To the reader: each result here is what a machine-learned model estimates the named functional would give, not a calculation or measurement. Some random noise has been added.

What does surrogate r2SCAN give for the segregation energy per dopant atom of C at a site normally held by Si where TaCr2 meets Si(111) (remark: an idealized interface)? -0.5 eV.
As for the Ir(001)/rutile-type IrO2(101) junction incorporating 2.7e14 atoms/cm² of Cl (remark: not checked against measurements), the separation energy per unit area (after relaxation, impurity kept on the side that minimizes the energy) with surrogate r2SCAN comes out at 1.0 J/m2.
For a system consisting of a single Li atom replacing C adjacent to one Ni atom in an interstitial position in diamond, the surrogate HSE06 defect-pair binding energy (all species neutral, positive for attraction) is 10.18 eV.
When HfO2(-111) (baddeleyite structure) covered first with 5.3 atoms/nm² of N and then with Pt(001) (remark: not checked against measurements) is treated with surrogate r2SCAN, the relaxed work of separation (impurity left on the energetically preferred surface) is 0.6 J/m2.
Using surrogate r2SCAN, we find that the dopant segregation energy (best interface site relative to the semiconductor interior, negative if the interface is preferred) for the Ni_i defect at the junction of WGe2 and Si(110) (remark: an idealized interface) is -1.4 eV.
Question: For Rh(001) on quartz-type SiO2(0001) with 7.8 atoms of N per square nanometre between them (remark: not checked against measurements), what is the interfacial work of separation in surrogate r2SCAN? Answer: 0.1 J/m².
